A fitted model's guesses for real and hypothetical materials

compound	space group	case	functional	remark	ε(0/−1) − E_v [eV]
InSiAsS	R3m	Mg on In's site	ML-r²SCAN+rVV10 with HSE06 band edges	further charges may be stable	0.2
monoclinic ZnAs2	-	substitutional Te impurity at the As site	ML-r²SCAN with HSE06 band edges	further charges may be stable	0.8
Cs2TeI6	P2_1/c	I vacancy	ML-DFT-HSE06	further charges may be stable	1.5
BaGaAlTe4	P4/nbm	substitutional K impurity at the Ba site	ML-DD-RSH-CAM	further charges may be stable	0.1
Ba2SnO4	I4/mmm	substitutional N impurity at the O site	ML-DFT-HSE06	further charges may be stable	2.2
As2O5	P2_12_12_1	substitutional N impurity at the O site	ML-r²SCAN with HSE06 band edges	further charges may be stable	2.5
LiCu3MgSi2S7	Cc	Si vacancy	ML-r²SCAN with HSE06 band edges	further charges may be stable	0.8
NaMg6InS8	Fm-3m	Mg on In's site	ML-DD-RSH-CAM	further charges may be stable	0.5